Neural-network predictions for known or invented materials (not simulated directly):

ML-HSE06 gives BaSrNBr (space group R3m) an estimated band gap of 2.6 eV.
ML-HSE06 + SOC gives GaAs/Si0.25Ge0.75 on Si0.25Ge0.75(001) (remark: this method failed a lab check) a hole barrier from the first layer into the second of -0.3 eV.
ML-r2SCAN predicts that largely disordered NiZr on amorphous ZrO2 (remark: a learned potential made the glass; this method failed a lab check) has an effective work function of 3.6 eV.
ML-r2SCAN, quasi-harmonic to first order predicts that cubic Ca2SnS4 (space group Fd-3m, #227) has a mean linear thermal expansion at 300 K by r2SCAN of 9 10⁻⁶/K.
ML-r2SCAN predicts that a-Al2O3 with a crystalline TaMoN2 overlayer (remark: a learned potential made the glass) has a unrelaxed work of separation of 1.2 J/m².
ML-r2SCAN predicts that triclinic Y8Mn5Zn3Ag2C4 (space group P-1, #2) has an energy of formation of -0.3 eV per atom.
ML-r2SCAN predicts that monoclinic Y4Bi4Sb7AsO32 (space group P21/c, #14) has a static permittivity of 18.
ML-r2SCAN+rVV10 gives C22H36F8I2N2O2 (space group P-1) a mean electron mass of 8 electron masses.
ML-r2SCAN predicts that a neutral Al vacancy in Cr2AlN (space group C2/c) (Al-rich) has a defect formation energy of 2.0 eV.
ML-r2SCAN+rVV10 gives amorphous silicon-arsenic-antimony (81 at.% Si, 5 at.% As and 14 at.% Sb) (remark: a learned potential made the glass) a formation energy of 0.2 eV/atom.
an ML model of a learned potential predicts that amorphous Mg21Ti19.4O59.7 has a density of 3.9 g/cm³.
ML-r2SCAN gives amorphous Si38Zr34Al23Ti5 oxide (remark: a learned potential made the glass) a static dielectric constant of 10.